Estimates, from a fitted model

For each compound: ML-estimated atomic volume [Å³ per atom]; ML-estimated Debye temperature Θ_D [K]
K2EuAlSi4O12: 14.67 440
N2Se2OCl: 19.75 170
Rb3Zr2Si2F19: 15.35 281
RbAlCl4: 30.5 166
V24KH10F10: 10.25 497
TaAg3 (Pnma, No. 62): 16.91 243
Rb8VN2F5: 24.2 195
Mo4Nd4O11: 12.83 436